ScSe (scandium monoselenide) (Fm-3m) by ML-r2SCAN+rVV10 => bulk modulus 93 GPa
interface of Al0.75In0.25As with Sn0.09375Ge0.90625 on AlP0.5625Sb0.4375(001) by ML-HSE06+SOC (remark: this method failed a lab check) => electron barrier from the first layer into the second -0.5 eV
NaTe2PSe4 (Cm) by ML-r²SCAN => predicted band gap 1.1 eV
Cu2HfO4 (I41/a) by ML-r²SCAN => shear modulus 87 GPa
Ge0.27Sb0.08S0.65 glass by ML-r²SCAN (remark: a learned potential made the glass) => static dielectric constant 8
Gd3Si5 on Ge(110) by ML-r2SCAN with HSE06 band edges (remark: this method failed a lab check; 4f levels left out) => electron barrier 0.5 eV
AlZnAsS (R3m) by ML-r²SCAN => electronic permittivity by r2SCAN 6.8
YGe on diamond(001) by ML-r2SCAN with HSE06 band edges (remark: this method failed a lab check) => electron barrier 4.4 eV